Estimates from a network trained on simulations for real and hypothetical materials (not simulated directly)

With ML-GW (G0W0 from HSE06), we obtain for MgCdSn2P4 [I-4, no. 82] a predicted bandgap of 1.94 eV.

Calculations on Fr2Y4Mn2F21 [P-42_1m, no. 113] with ML-HSE06 hybrid DFT yield a predicted bandgap of 2.99 eV.

With ML-HSE06 hybrid DFT, we obtain for Mg3CoTe3O10 [I4/m, no. 87] a predicted bandgap of 3.91 eV.

Calculations on Eu2GdIn3Ru4O17 [P-4] with ML-HSE06 hybrid DFT yield a predicted bandgap of 1.02 eV.

Calculations on K3YCdPbCl10 [P2_1/m, no. 11] with ML-DD-r²SCANH with spin-orbit coupling yield a predicted bandgap of 6.25 eV.

With ML-GW (G0W0 from HSE06), we obtain for ScGeTeF5 [Imma, no. 74] a predicted bandgap of 3.66 eV.

With ML-HSE06 hybrid DFT, we obtain for SbO2(OH)·H2O [P2_1, no. 4] a predicted bandgap of 4.27 eV.

With ML-HSE06 hybrid DFT, we obtain for C6H12N2O5 [C2/c, no. 15] a predicted bandgap of 6.14 eV.